- KCuHgSiTe4 (P3_1, no. 144), Zn at the Si position, under the most favorable growth conditions for the defect: ML-r2SCAN+rVV10 with HSE06 band edges (remark: further charges may be stable) defect formation energy with EF halfway between the VBM and CBM 0.78 eV
- lithium zinc phosphide (LiZnP) (P4/nmm, no. 129), Si at the P position, under the most favorable growth conditions for the defect: ML-r2SCAN with HSE06 band edges (remark: further charges may be stable) defect formation energy with EF halfway between the VBM and CBM 0.92 eV
- ordered CuSn0.5Ge0.5S2 (I-42m, no. 121), antisite Ge on the Sn sublattice, under the most favorable growth conditions for the defect: ML-r2SCAN with HSE06 band edges (remark: further charges may be stable) defect formation energy with EF halfway between the VBM and CBM 0.15 eV
- Zr3O3N2 (Cm, no. 8), Mn at the Zr position, under the most favorable growth conditions for the defect: ML-r2SCAN with HSE06 band edges (remark: further charges may be stable) defect formation energy with EF halfway between the VBM and CBM 2.39 eV
- ZnSb2O4 (P42/mbc), interstitial O, in the growth that favours it most: ML-r2SCAN with HSE06 band edges (remark: further charges may be stable) defect formation energy with EF halfway between the VBM and CBM 1.80 eV
- ordered CdZr0.125Ti0.875O3 (R3, no. 146), Pd at the Zr position, under the most favorable growth conditions for the defect: ML-r2SCAN with HSE06 band edges (remark: further charges may be stable) defect formation energy with EF halfway between the VBM and CBM 0.60 eV
- strontium stannate (SrSnO3) (I4/mcm, no. 140), Hf at the O position, under the most favorable growth conditions for the defect: ML-r2SCAN with HSE06 band edges (remark: further charges may be stable) defect formation energy with EF halfway between the VBM and CBM 3.88 eV
- GaGeAsSe (R3m, no. 160), F at the Se position, under the most favorable growth conditions for the defect: ML-r2SCAN+rVV10 with HSE06 band edges (remark: further charges may be stable) defect formation energy with EF halfway between the VBM and CBM 1.52 eV
- Bi2ZnZrO6 (R3), Sn on Bi's site, in the growth that favours it most: ML-r2SCAN with HSE06 band edges (remark: further charges may be stable) defect formation energy with EF halfway between the VBM and CBM 1.23 eV
- zinc indium sulfide (ZnIn3S4) (R-3m, no. 166), Zn monovacancy, under the most favorable growth conditions for the defect: ML-r2SCAN with HSE06 band edges (remark: further charges may be stable) defect formation energy with EF halfway between the VBM and CBM 0.79 eV
- bismuth orthosilicate (Bi4Si3O12) (I-43d, no. 220), H in an interstitial position: an ML model of the study of a defect (r2SCAN, against HSE06's band edges, with one trapped carrier's self-interaction removed) (remark: further charges may be stable) energy of formation of the defect with the Fermi energy at the gap centre, in the growth limit that favours it 1.05 eV
- calcium hafnium oxide (Ca2Hf3O8) (C2/m, no. 12), Zn in an interstitial position: an ML model of the study of a defect (r2SCAN, against HSE06's band edges) (remark: further charges may be stable) energy of formation of the defect with the Fermi energy at the gap centre, in the growth limit that favours it 0.57 eV
- LiSiSe2 (P2/m), Li on Si's site, in the growth that favours it most: ML-r2SCAN+rVV10 with HSE06 band edges (remark: further charges may be stable) defect formation energy with EF halfway between the VBM and CBM 0.90 eV
- ordered CuAlTe0.5Se1.5 (C2, no. 5), P at the Se position, under the most favorable growth conditions for the defect: ML-r2SCAN+rVV10 with HSE06 band edges (remark: further charges may be stable) defect formation energy with EF halfway between the VBM and CBM 0.49 eV
- neodymium sulfide (Nd10S19) (P4_2/n, no. 86), Br at the S position, under the most favorable growth conditions for the defect: ML-r2SCAN with HSE06 band edges (remark: further charges may be stable) defect formation energy with EF halfway between the VBM and CBM 0.27 eV
- Ba3MgSb2O9 (P6_3/mmc, no. 194), W at the Sb position, under the most favorable growth conditions for the defect: ML-r2SCAN with HSE06 band edges (remark: further charges may be stable) defect formation energy with EF halfway between the VBM and CBM 0.26 eV
- bismuth scandium sulfide (BiScS3) (P2_1/m, no. 11), Dy at the Sc position, under the most favorable growth conditions for the defect: ML-r2SCAN+rVV10 with HSE06 band edges (remark: further charges may be stable) defect formation energy with EF halfway between the VBM and CBM 0.14 eV
- C2S (Ca2SiO4) (Pnma, no. 62), N at the Si position, under the most favorable growth conditions for the defect: ML-r2SCAN with HSE06 band edges (remark: further charges may be stable) defect formation energy with EF halfway between the VBM and CBM 5.35 eV
- InAl3P4 (P-43m), Zn on P's site: an ML model of the study of a defect (r2SCAN, against HSE06's band edges) (remark: further charges may be stable) energy of formation of the defect with the Fermi energy at the gap centre, in the growth limit that favours it 3.07 eV
- KTl2VSe4 (Fmm2), K vacancy, in the growth that favours it most: ML-r2SCAN+rVV10 with HSE06 band edges (remark: further charges may be stable) defect formation energy with EF halfway between the VBM and CBM 0.17 eV
- WBSe2S (R3m, no. 160), Ag in an interstitial position: an ML model of the study of a defect (r2SCAN+rVV10, against HSE06's band edges) (remark: further charges may be stable) energy of formation of the defect with the Fermi energy at the gap centre, in the growth limit that favours it 2.34 eV
- indium thallium phosphide (In3TlP4) (P-43m, no. 215), antisite Tl on the In sublattice, under the most favorable growth conditions for the defect: ML-r2SCAN with HSE06 band edges (remark: further charges may be stable) defect formation energy with EF halfway between the VBM and CBM 0.21 eV
- ordered Hf0.5Zr0.5CO4 (P6_122, no. 178), H in an interstitial position: an ML model of the study of a defect (r2SCAN+rVV10, against HSE06's band edges) (remark: further charges may be stable) energy of formation of the defect with the Fermi energy at the gap centre, in the growth limit that favours it 0.87 eV
- scandium(III) selenide (Sc2Se3) (Fddd, no. 70), Ni at the Sc position, under the most favorable growth conditions for the defect: ML-r2SCAN with HSE06 band edges (remark: further charges may be stable) defect formation energy with EF halfway between the VBM and CBM 0.90 eV
- ordered In0.5Al0.5N (Pmc2_1, no. 26), Ni at the Al position: an ML model of the study of a defect (r2SCAN, against HSE06's band edges, with one trapped carrier's self-interaction removed) (remark: further charges may be stable) energy of formation of the defect with the Fermi energy at the gap centre, in the growth limit that favours it 2.60 eV
- GeSc4Se7 (P-3m1, no. 164), Se monovacancy, under the most favorable growth conditions for the defect: ML-r2SCAN+rVV10 with HSE06 band edges (remark: further charges may be stable) defect formation energy with EF halfway between the VBM and CBM 2.43 eV
- PbSe (R3m), Se on Pb's site, in the growth that favours it most: ML-r2SCAN+rVV10 with HSE06 band edges (remark: further charges may be stable) defect formation energy with EF halfway between the VBM and CBM 1.03 eV
- AgSc(CO3)2 (P63/m), Ag on Sc's site, in the growth that favours it most: ML-r2SCAN with HSE06 band edges (remark: further charges may be stable) defect formation energy with EF halfway between the VBM and CBM 0.21 eV
- zinc beryllium oxide (Zn3BeO4) (I-42m, no. 121), N at the O position: an ML model of the study of a defect (r2SCAN, against HSE06's band edges) (remark: further charges may be stable) energy of formation of the defect with the Fermi energy at the gap centre, in the growth limit that favours it 2.58 eV
- lanthanum oxyorthosilicate (La2SiO5) (C2/c, no. 15), Zr at the La position, under the most favorable growth conditions for the defect: ML-r2SCAN with HSE06 band edges (remark: further charges may be stable) defect formation energy with EF halfway between the VBM and CBM -0.53 eV
- MgSiAsSb (I212121), interstitial H: an ML model of the study of a defect (r2SCAN, against HSE06's band edges) (remark: further charges may be stable) energy of formation of the defect with the Fermi energy at the gap centre, in the growth limit that favours it 1.46 eV
- Tl4ScBr3I4 (P6_3, no. 173), Te at the I position: an ML model of the study of a defect (r2SCAN+rVV10, against HSE06's band edges, with one trapped carrier's self-interaction removed) (remark: further charges may be stable) energy of formation of the defect with the Fermi energy at the gap centre, in the growth limit that favours it 0.30 eV